# Estimates from a network trained on simulations for known or invented materials (not calculations)

ML-r²SCAN gives orthorhombic HoPdSn (#62) a least unscreened plasma energy over polarisations of 3.32 eV.